Properties predicted by machine learning for materials that may not exist:

We ran ML-r²SCAN+U on Na3In4AgO8 (Pna21, No. 33) and found that its bulk over shear modulus is 2.6.
We ran ML-r²SCAN+U on tantalum borate (I41md, No. 109) and found that its elastic constant (C11) is 535 GPa.
When ZrScSiMo2 (Cmmm, No. 65) is calculated with ML-DFT-r2SCAN, the universal anisotropy index is 0.6.
We ran ML-DFT-r2SCAN on CaMnScSn3 (P-6c2) and found that its largest atomic moment is 4 μB.
When LaInSnBi (Pmmm) is calculated with ML-r²SCAN+rVV10, the interband ε2 (0.5 eV) is 85.
When Hg4Se3S (Pmn21) is calculated with ML-DFT-r2SCAN, the density is 7.8 g/cm³.
We ran ML-DFT-HSE06 on TlNaPrTaO5 (P-1, No. 2) (remark: 4f levels left out) and found that its estimated least direct gap with spin-orbit coupling is 3.9 eV.
When CsK7Ni12F32 (C2/m) is calculated with ML-r²SCAN+U shifted to the HSE06 gap, the refractive index at long wavelengths is 1.49.
When Ca4Ni3Si (R-3m, No. 166) is calculated with ML-DFT-r2SCAN, the interband ε2 (0.5 eV) is 56.
We ran ML-r²SCAN and HSE06 on NpUTaVS6 (P1, No. 1) and found that its strongest infrared line's intensity is 675 km/mol.
We ran ML-DFT-r2SCAN on tin(IV) fluoride (C2/c, No. 15) and found that its hole density of states mass is 13 m_e.
When CaAuGa3 (Cmcm, No. 63) is calculated with ML-DFT-r2SCAN, the interband ε2 (3 eV) is 15.